Task: estimate the ML-r²SCAN with HSE06's shift result for amorphous Ge14S24Sn11Se51 (remark: a learned potential made the glass; this method failed a lab check).
Answer: predicted Tauc gap 1.59 eV

Task: estimate the ML-r²SCAN with HSE06's shift result for amorphous (Ta2O5)0.613(SiO2)0.242(ZrO2)0.145 (remark: a learned potential made the glass; this method failed a lab check).
Answer: predicted Tauc gap 4.79 eV